# Learned estimates of DFT results for known or invented materials (not first-principles results)

ML-r²SCAN run on melt-quenched amorphous FeAlSiP (atomic ratio Fe:Al:Si:P = 76:7:12:5) (remark: a learned potential made the glass) finished: ⟨CN⟩ = 12.4
ML-r²SCAN shifted to the HSE06 gap + spin-orbit coupling run on Ba3O2At2 (C2/m) finished: Abbe number V_d = 17.2